Estimates for ideal, clean interfaces

Formula, Theory, Remark, Work of separation W_sep [J m-2]
cubic Nb(100) on a cubic VN(100) substrate, ML-estimated r²SCAN+rVV10, -, 3.4
tetragonal BaNb4O6(001) on a tetragonal CoPt(001) substrate, ML-estimated r²SCAN+rVV10, -, 1.96
trigonal Pd3P2S8(0001) on a cubic RbBr(100) substrate, ML-estimated r²SCAN+rVV10, -, 0.12
Ba(110)/TiO2(110) (brookite structure), ML-estimated r²SCAN+rVV10, this method failed a lab check: a work of adhesion's change between two substrates, 1.99
Sc(0001)/Mo5Si3(101) (W5Si3 type), ML-estimated r²SCAN+rVV10, "this method has passed no lab check, and failed one on pairs that react", 3.99
Pm-3m RuAl(100) on Fm-3m YP(100), ML-estimated r²SCAN+rVV10, -, 3.45
monoclinic Sr2Ru3O10(100) on an orthorhombic Cu2HgSiS4(010) substrate, ML-estimated r²SCAN+rVV10, this method failed a lab check: work of separation, 0.51
cubic CoAl2O4(100) on a hexagonal CuScO2(11-22) substrate, ML-estimated r²SCAN+rVV10, -, 2.77
cubic Bi2Ru2O7(111) on a cubic C(111) substrate, ML-estimated r²SCAN+rVV10, this method failed a lab check: work of separation, 4.73
cubic HfN(100) on a hexagonal WN(10-10) substrate, ML-estimated r²SCAN+rVV10, -, 2.76
monoclinic TaSe3(001) on a cubic PtAl(110) substrate, ML-estimated r²SCAN+rVV10, -, 1.37
orthorhombic Ti3B4(001) on an orthorhombic BaZnOS(110) substrate, ML-estimated r²SCAN+rVV10, this method failed a lab check: work of separation, 2.83
R-3m HgIn(01-12) on I4/mcm V5Si3(100), ML-estimated r²SCAN+rVV10, -, 2.57
Fm-3m Pt(111) on I-42d CuBSe2(110), ML-estimated r²SCAN+rVV10, this method failed a lab check: work of separation, 1.82
Fm-3m CoSi2(111) on P6/mmm BaAg5(0001), ML-estimated r²SCAN+rVV10, -, 2.08
tetragonal In(101) on a cubic YNiSb(110) substrate, ML-estimated r²SCAN+rVV10, this method failed a lab check: work of separation, 1.5
Pm-3m Sr3SnO(100) on R-3c InF3(10-14), ML-estimated r²SCAN+rVV10, this method failed a lab check: work of separation, 3.01
cubic LaPt2(111) on a tetragonal CoPt(001) substrate, ML-estimated r²SCAN+rVV10, -, 3.56
tetragonal PtS(101) on a SnSe(010) (Cmcm) substrate, ML-estimated r²SCAN+rVV10, -, 0.7
rhombohedral KDyS2(0001) on a cubic Rb2SnCl6(110) substrate, ML-estimated r²SCAN+rVV10, -, 0.27
cubic NbO(100) on a cubic NbRuSb(100) substrate, ML-estimated r²SCAN+rVV10, this method failed a lab check: work of separation, 3.34
tetragonal MnPt(101) on a trigonal Ti2O(10-10) substrate, ML-estimated r²SCAN+rVV10, -, 4.22
tetragonal Hf2Ge(112) on a cubic HoTl(110) substrate, ML-estimated r²SCAN+rVV10, -, 2.71
cubic VRh3(110) on a rhombohedral LiPb(10-11) substrate, ML-estimated r²SCAN+rVV10, -, 2.77
rhombohedral Th3N4(0001) on a cubic Li2Te(111) substrate, ML-estimated r²SCAN+rVV10, -, 0.78
Be(0001)/TaSi2(0001) (C40 type), ML-estimated r²SCAN+rVV10, "this method has passed no lab check, and failed one on pairs that react", 3.08
hexagonal Nb2GaC(0001) on an orthorhombic YSi(111) substrate, ML-estimated r²SCAN+rVV10, -, 3.21
Pm-3m ErMg(110) on Pm-3n Nb3Sn(110), ML-estimated r²SCAN+rVV10, -, 3.1
tetragonal CoGa3(100) on a tetragonal TiAl(110) substrate, ML-estimated r²SCAN+rVV10, -, 3.18
W(110) (Im-3m) on a cubic LuIr2(110) substrate, ML-estimated r²SCAN+rVV10, -, 5.05
orthorhombic PdSe2(001) on an orthorhombic SrN6(001) substrate, ML-estimated r²SCAN+rVV10, -, 0.23
tetragonal Ta3B2(100) on a cubic C(111) substrate, ML-estimated r²SCAN+rVV10, this method failed a lab check: work of separation, 5.43